Estimated by a model fitted to DFT

P4/mmm SrNb4O6(001) on C2/m TiO(201) by estimated r²SCAN+rVV10 -> interface separation energy 1.93 J/m²
film of anti-ThCr2Si2-type Gd2BiO2(103) on monoclinic Nb2Se3(10-1) by estimated r²SCAN+rVV10 -> interface separation energy 0.92 J/m²
film of cubic Pd13Te3(100) on orthorhombic Nb3B4(001) by estimated r²SCAN+rVV10 -> interface separation energy 4.97 J/m²
film of rhombohedral CaCO3(10-11) on monoclinic Nb2O5(100) by estimated r²SCAN+rVV10 -> interface separation energy 0.97 J/m²
P213 RhSi(110) on Pm-3m CsPbBr3(110) by estimated r²SCAN+rVV10 (remark: this method failed a lab check: work of separation) -> interface separation energy 0.51 J/m²
Pm-3m YAg(110) on Pnma Pt2Ge3(100) by estimated r²SCAN+rVV10 -> interface separation energy 2.93 J/m²
film of cubic LaB6(111) on β-Ta2N(0001) by estimated r²SCAN+rVV10 -> interface separation energy 4.26 J/m²
film of monoclinic Cu2GeSe3(010) on cubic SnTe(110) by estimated r²SCAN+rVV10 -> interface separation energy 0.42 J/m²